Estimates, from a fitted model

# ML-estimated elastic constant c11 [GPa]; ML-estimated modulus of compression [gigapascals]
BrO₅SiTl = 100 43
Pt₀.₆Ni₀.₄ = 320 240
Zr₃In₀.₆Ga₀.₄ = 160 100
aluminum monosulfide = 130 32
CaP₂Pt₆ = 250 180
V₀.₆Cr₀.₄ = 320 190
AlZn₂ = 130 80
ClHSSr (space group P6₃mc, #186) = 37 23
MnRh₄Sn = 260 190
Nb₀.₅Ta₀.₅Si₂ = 370 190
HoS₄V = 100 61
C₀.₉₉Si₀.₀₁ = 1100 430
HfInCu (space group Im-3m) = 200 110
Hf₂Nd₂Se₇ = 110 69
Ca1.15In1.6Fe0.1Sn0.15O4 = 220 150
O₂RbY = 200 90
MgS0.8Se0.2 = 130 71
Ba₂.₈Sr₀.₂CoSb₂O₉ = 180 110
Al₃GdO₇Zn = 230 150